Machine-learning estimates, not calculations

We ran ML-HSE06 on a vacancy of O next to interstitial F in monoclinic ZrO2 in P21/c and found that its E$_{bind}$ (V$_{\mathrm{O}}$[+1] + F$_{\mathrm{i}}$[-1] → (V$_{\mathrm{O}}$-F$_{\mathrm{i}}$)[0], positive means attraction) is 1.1 eV.

We ran estimated r2SCAN on Fe$_{\mathrm{i}}$ migration in bulk 2H-WSe$_{2}$ in #194 (net charge 0) and found that its migration barrier is 1.09 eV.

When barium incorporated on the aluminum sublattice complexed with lithium in an interstitial position (Ba$_{\mathrm{Al}}$–Li$_{\mathrm{i}}$) in B3 AlAs is calculated with surrogate HSE06, the E$_{bind}$ (neutral defects, positive means attraction) is 2.05 eV.

We ran ML-predicted HSE06 on Cd on Zr's site next to Sr on Zr's site in ZrSiO4 in I41/amd and found that its E$_{bind}$ (Cd$_{\mathrm{Zr}}$[-1] + Sr$_{\mathrm{Zr}}$[-1] → (Cd$_{\mathrm{Zr}}$-Sr$_{\mathrm{Zr}}$)[-2], positive means attraction) is 0.57 eV.